# Estimates from a network trained on simulations for materials that may not exist

| Crystal | Space group | System | Functional | Result |
|---|---|---|---|---|
| Ca2Sc3CrSe8 | R3, no. 146 | calculated at 300 K | ML-r2SCAN | monoisotopic lattice thermal conductivity 2.22 W m⁻¹ K⁻¹ |
| Mg2Be3Zn10W5N20 | P1, no. 1 | calculated at 300 K | ML-r2SCAN | monoisotopic lattice thermal conductivity 21.2 W m⁻¹ K⁻¹ |
| BiAlTe3 | P-31m, no. 162 | - | ML-r2SCAN+rVV10 | lattice contribution to the thermal conductivity at 300 K (directional average, single isotope per element, r2SCAN + BTE) 1.86 W m⁻¹ K⁻¹ |
| MnSb2S4 | Pnma, no. 62 | temperature: 300 | ML-r2SCAN+rVV10 | lattice contribution to the thermal conductivity at 300 K (directional average, single isotope per element, r2SCAN + BTE) 1.30 W m⁻¹ K⁻¹ |